Output of a DFT surrogate for materials that may not exist (not calculations).

Calculations on AlPt₂Pd in P4/mmm with ML-r²SCAN yield a spectral width of the indefinite-permittivity range of 0.000 eV.
With ML-r2SCAN+U, of the electrons alone, at long wavelengths, we obtain for SmRhWO₆ in C2/m an index of refraction (n) of 2.42.
With ML-r2SCAN+rVV10, we obtain for Lu₆MnNi₂C₆ in P3m1 a spin polarization ratio at the Fermi energy (absolute value) of 2.4 %.
With ML-r2SCAN+rVV10, we obtain for In₇Ga₅S₁₈ in Cm an energy difference between the first and second conduction bands of 0.52 eV.